Calculated results with some random noise added

At the approximate HSE06 level, the oxygen self-interstitial complexed with the oxygen self-interstitial in ordered Hf<sub>0.5</sub>Zr<sub>0.5</sub>O<sub>2</sub> (Pc) (ordered arrangement of the alloy atoms) shows a (2+/0) level relative to the valence band maximum of 1.01 eV.
According to approximate HSE06, nitrogen incorporated on the carbon sublattice complexed with gallium incorporated on the silicon sublattice in 4H-silicon carbide (P6<sub>3</sub>mc) has a pairing energy for Fermi level at the valence band maximum (positive = bound) of 0.59 eV.
According to approximate HSE06, strontium incorporated on the hafnium sublattice complexed with magnesium incorporated on the hafnium sublattice in o-hafnium oxide (Pca2<sub>1</sub>) (remark: the host may rearrange around Mg_Hf–Sr_Hf(0); the host may rearrange around Mg_Hf–Sr_Hf(-2)) has a (0/2-) level relative to the valence band maximum of 1.71 eV.
At the approximate HSE06 level, magnesium incorporated on the aluminum sublattice complexed with carbon incorporated on the aluminum sublattice in alpha-alumina (R-3c) shows a (1+/0) level relative to the valence band maximum of 0.48 eV.